Surrogate-model predictions for real and hypothetical materials (not calculations)

When Si1−xGex (x = 0.3125)/InxGa1−xAs (x = 0.125) on a (001) GaAs substrate is calculated with ML-HSE06+SOC (remark: this method failed a lab check), the VBM of Si0.6875Ge0.3125 relative to In0.125Ga0.875As is 0.04 eV.

We ran ML-r²SCAN on Ca2InAlS5 (space group No. 36) (remark: without LO-TO splitting) and found that its highest optical phonon frequency at Γ is 515 cm⁻¹.

We ran ML-r²SCAN on the V3Al/amorphous HfO2 interface, with 2 interfacial O atoms per nm² (remark: a learned potential made the glass) and found that its ideal work of separation with unrelaxed surfaces is 3.04 J m⁻².

When a Pt (100) contact to ML h-BN is calculated with ML-r2SCAN+rVV10 with HSE06 band edges (remark: this method failed a lab check), the n-type SBH is 3.86 eV.

We ran ML-r2SCAN+rVV10 on orthorhombic BaPd (010) on top of monoclinic Cu2GeS3 (010) (remark: this method failed a lab check) and found that its ideal work of separation (W_sep) is 1.50 J m⁻².

We ran ML-r²SCAN on the (011) facet of Y6Nb5Fe (space group No. 71) and found that its surface energy is 1.21 J m⁻².

We ran ML-r²SCAN on the (010) facet of AgSnS(PS4) (space group No. 15) (from the bulk band edges) and found that its ionization potential is 6.13 eV.

We ran ML-r2SCAN+rVV10 on Li24VSb7Se48 (space group No. 1) and found that its B0 is 24.2 GPa.

We ran ML-r2SCAN with HSE06 band edges on a film of Ca2N on 6H-SiC (0001) (remark: this method failed a lab check) and found that its n-type SBH is 1.08 eV.

When La2RhNiAl4 (space group No. 38) is calculated with ML-r²SCAN, the shear modulus is 40.8 GPa.

We ran ML-GGA-PBEsol on Tm3In15Ga7N10 (space group R-3m) and found that its B0 is 81 GPa.

We ran ML-r2SCAN+rVV10 on Cs6Ba2Na6Hf3TiO16 (space group P1) and found that its me* is 0.55 m₀.

When ZrN (space group No. 175) is calculated with ML-r²SCAN, the mean linear CTE at room temperature is 5.1 10⁻⁶/K.

When AlxGa1−xN (x = 0.25)/MgxZn1−xO (x = 0.3125) on a (10−10) ZnO substrate is calculated with ML-HSE06+SOC (remark: this method failed a lab check), the CBM of Mg0.3125Zn0.6875O relative to Al0.25Ga0.75N is -0.16 eV.

When Pm-3m BaZrO3(110) on F-43m ZnTe(110) is calculated with ML-r2SCAN+rVV10 with HSE06 band edges, the VBM of BaZrO3 relative to ZnTe is -2.87 eV.

When the ZrTiS4 homobilayer is calculated with ML-r2SCAN+rVV10 (remark: this method failed a lab check), the work of adhesion (Wad) is 0.296 J m⁻².

When a-Ti0.43Te0.39Hf0.18O2 is calculated with ML-r²SCAN (remark: a learned potential made the glass), the static relative permittivity is 22.1.

We ran ML-r²SCAN on (Lu,U)Ox-inserted amorphous SiO2/HfO2 (inserted cations: 75% Lu, 25% U) (remark: a learned potential made the glass; this method failed a lab check; the HfO2 is largely crystalline) and found that its threshold voltage shift ΔVth is -0.138 V.

We ran ML-DFT-LDA on the (001) facet of Pd6Cu2Si (space group No. 136) and found that its vacuum work function is 5.08 eV.

We ran ML-r2SCAN+rVV10 on FrAlHg3Se2S9 (space group No. 8) and found that its predicted VBM–CBM gap is 2.01 eV.

When Cs2CuI3 (space group No. 15) is calculated with ML-r2SCAN+rVV10, the effective mass (holes) is 7.8 m₀.

When C7H15Sb10CoS2 (space group No. 2) is calculated with ML-HSE, the predicted VBM–CBM gap is 1.55 eV.

We ran ML-G0W0 with spin-orbit coupling on Rb3BiO (space group No. 8) and found that its predicted VBM–CBM gap is 1.52 eV.

We ran ML-r2SCAN+rVV10 on a V(I)^0 center in Ba3BiI3 (space group No. 214) (I-rich) and found that its defect formation enthalpy ΔHf is 3.74 eV.

We ran ML-r2SCAN with HSE06 band edges on a C(O) center in Sc2O3 (space group No. 12) (remark: further charges may be stable) and found that its (+/0) CTL above the VBM is 2.53 eV.

We ran ML-r2SCAN+rVV10 on ScNb6Si3Tc2O29 (space group No. 2) and found that its ΔHf is -2.68 eV atom⁻¹.

When monoclinic Ga4GeO8 (20-1) on top of rhombohedral double perovskite Ba2BiSbO6 (0001) is calculated with ML-r2SCAN+rVV10 (remark: this method failed a lab check), the ideal work of separation (W_sep) is 0.36 J m⁻².

We ran ML-r²SCAN on a-Pb0.69Ge0.31O1.31 (remark: a learned potential made the glass) and found that its static relative permittivity is 17.4.

When an Ag (110) contact to ML PtSe2 is calculated with ML-r2SCAN+rVV10, the work of separation without relaxation is 0.93 J m⁻².

We ran ML-r²SCAN on Ti6PdN4 (space group Cmcm) and found that its predicted VBM–CBM gap is 0.00 eV.

When Ba7Ti3Cu5ReRh2 (space group P-42m) is calculated with ML-r²SCAN, the ΔHf is -0.07 eV atom⁻¹.

When Ge2MoN4 (space group No. 11) is calculated with ML-HSE, the predicted VBM–CBM gap is 0.99 eV.